Machine-learning estimates, not calculations

As on Hf's site next to S on O's site in monoclinic HfO2 (space group P21/c) was studied in surrogate hybrid DFT (HSE06) (remark: shallow levels aren't counted), where its ε(−/+) − E$_{v}$ equals 3.48 eV.

Within ML-hybrid DFT (HSE06), C on O's site next to Mn on Zr's site in monoclinic ZrO2 (space group P21/c) (remark: shallow levels aren't counted) is found to have an ε(4+/5+) − E$_{v}$ of 1.5 eV.

Within surrogate hybrid DFT (HSE06), Be on Al's site next to Ge on Al's site in α-Al2O3 (space group R-3c) (remark: shallow levels aren't counted) is found to have an ε(+/2+) − E$_{v}$ of 0.46 eV.

Within estimated hybrid DFT (HSE06), an I$_\text{N}$-B$_\text{Ga}$ pair in wurtzite gallium nitride (remark: shallow levels aren't counted) is found to have an ε(0/2+) − E$_{v}$ of 2.82 eV.

Within ML-predicted hybrid DFT (HSE06), a Be$_\text{i}$-N$_\text{Si}$ pair in 4H-silicon carbide (remark: shallow levels aren't counted) is found to have an ε(2+/3+) − E$_{v}$ of 0.13 eV.